Machine-learning estimates, not calculations

1. CsBr (110) with a cubic CdSe (110) overlayer: estimated r²SCAN+rVV10 W_sep 0.35 J/m^2